Surrogate-model predictions

crystal  theory  remark  work of separation W_sep [J/m²]
orthorhombic Mo2C(101)/cubic Ir(111) junction  estimated r2SCAN+rVV10  -  4.65
cubic CoAl(110)/hexagonal La10Si8O3(10-10) junction  estimated r2SCAN+rVV10  -  2.51
hexagonal Ru(0001)/trigonal SrMg2Sb2(10-11) junction  estimated r2SCAN+rVV10  this method failed a lab check: work of separation  1.79
Fm-3m Ni(110) on I4/mmm Sr4As2O(001)  estimated r2SCAN+rVV10  this method failed a lab check: work of separation  1.7